Estimates for ideal, clean interfaces

crystal  theory  remark  result
Cu(111)/CrGeTe₃(0001) junction  ML-r2SCAN+rVV10  this method failed a lab check: work of separation  ideal work of separation (W_sep) 0.94 J/m2
TiC(100)/ZrRh₃(100) junction  ML-r2SCAN+rVV10  -  ideal work of separation (W_sep) 3.53 J/m2
Pm-3m TbMg(110) on P4/mmm TiAlN2(001) [rock salt (100)]  ML-r2SCAN+rVV10  -  ideal work of separation (W_sep) 2.06 J/m2
ZrN(100)/ZrRh₃(110) junction  ML-r2SCAN+rVV10  -  ideal work of separation (W_sep) 3.29 J/m2
NbSe₂(0001)/MnAl(001) junction  ML-r2SCAN+rVV10  -  ideal work of separation (W_sep) 1.82 J/m2
TlF(100)/Cr₂O₃(011̄2) junction  ML-r2SCAN+rVV10  -  ideal work of separation (W_sep) 0.52 J/m2
Ta₂N(101̄0)/NbP(103) junction  ML-r2SCAN+rVV10  -  ideal work of separation (W_sep) 3.39 J/m2
In₂O₃(110) (bixbyite type)–K(110) interface  ML-r2SCAN+rVV10  this method failed a lab check: a work of adhesion's change between two substrates  separation work 1.26 J/m2
PtCoO₂(0001)/Ca₃BiN(100) junction  ML-r2SCAN+rVV10  this method failed a lab check: work of separation  ideal work of separation (W_sep) 2.93 J/m2
SrIn₂P₂(0001)/YSF(0001) junction  ML-r2SCAN+rVV10  -  ideal work of separation (W_sep) 0.8 J/m2
Y₄C₅(010)/ZnO(0001)A junction  ML-r2SCAN+rVV10  this method failed a lab check: work of separation  ideal work of separation (W_sep) 3.14 J/m2
BaPd(111)/TaB₂(0001) junction  ML-r2SCAN+rVV10  -  ideal work of separation (W_sep) 2.41 J/m2